Estimates, from a fitted model

P63mc Al0.89In0.11N; ML-estimated band gap; 4.9 eV
Al0.06Ga0.94As; ML-estimated band gap; 1.5 eV
TbB66; ML-estimated band gap; 1.0 eV
Ba3.6Eu0.4LiGa5Se12; ML-estimated band gap; 3.6 eV